1. film of Zn (0001) on N-terminated ε-Fe2N-type Ta2N (0001): ML-r2SCAN+rVV10 (remark: this method failed a lab check) W_sep 0.97 J m⁻²
2. film of Al3Sc (111) on FeSi-type CoSi (001): ML-r2SCAN+rVV10 (remark: this method failed a lab check) W_sep 2.91 J m⁻²
3. film of CuAu (101) on orthorhombic perovskite-type SrSnO3 (001): ML-r2SCAN+rVV10 (remark: this method failed a lab check) W_sep 1.27 J m⁻²
4. film of Ir (111) on Ga2O3 (100) (β-gallia type): ML-r2SCAN+rVV10 (remark: this method failed a lab check) W_sep 0.92 J m⁻²
5. film of CoAl (110) on FeB-type HfSi (210): ML-r2SCAN+rVV10 (remark: this method failed a lab check) W_sep 3.26 J m⁻²
6. film of NiAl (110) on TiO2 (101) (rutile type): ML-r2SCAN+rVV10 (remark: this method failed a lab check) W_sep 1.20 J m⁻²
7. film of Cu (001) on rock salt-type ZrC (110): ML-r2SCAN+rVV10 (remark: this method failed a lab check) W_sep 3.41 J m⁻²
8. film of Ta (110) on spinel-type ZnAl2O4 (001): ML-r2SCAN+rVV10 (remark: this method failed a lab check) W_sep 1.49 J m⁻²